Machine-learning estimates, not calculations

{"formula": "Pnma NiSi(111) on P63/mmc Lu(10-10)", "xc": "estimated r²SCAN+rVV10", "work of separation W_sep [J m-2]": 4.06}
{"formula": "NaH (100) [Fm-3m] with a Nb21S8 (100) [I4/m] overlayer", "xc": "estimated r²SCAN+rVV10", "remark": "this method failed a lab check: work of separation", "work of separation W_sep [J m-2]": 1.26}